Estimates, from a fitted model

# ML-estimated longitudinal sound velocity [m/s]; ML-estimated shear modulus μ [GPa]; ML-estimated compression modulus [gigapascals]; ML-estimated enthalpy of formation from the elements [eV per atom]
zinc manganese sulfide Zn0.8Mn0.2S: 5232, 28, 71, -1.03